ML estimates:

crystal, space group, functional, ωp [eV]
tetragonal AuMoPd2, P4/mmm, ML-DFT (r2SCAN), 6.1